Si2ON2 (Aea2), N vacancy, in the growth that favours it most / ML-r2SCAN with HSE06 band edges (remark: further charges may be stable) / formation energy (EF = Eg/2): 3.37 eV
Ni (Fd-3m), dilute Rh solute / ML-r²SCAN / impurity solution energy relative to its pure element: 0.16 eV
Pm-3m RuAl(100) on P63mc ZnO(0001)B, fit 2 / ML-r2SCAN+rVV10 (remark: this method failed a lab check) / work of separation: 3.44 J m-2
FeCu7Si2 (I4/mmm, tetragonal) / ML-r²SCAN / ΔEf: 0.01 eV/atom
tetragonal thulium pyrogermanate, vacancy-mediated Tm self-diffusion, ion charge: 3, path: the easiest / ML-r2SCAN on a learned potential's paths / activation energy for migration: 2.50 eV
NH11F8 (P2_1/c, monoclinic) / ML-HSE06 / high-frequency dielectric constant ε∞: 1.86
amorphous Ta63Al22Zr15 oxide / ML-r2SCAN with HSE06's shift (remark: a learned potential made the glass; this method failed a lab check) / estimated optical band gap (Tauc): 4.79 eV
MgLuBO4 (Pnma, orthorhombic) / ML-HSE06 / high-frequency dielectric constant ε∞: 3.10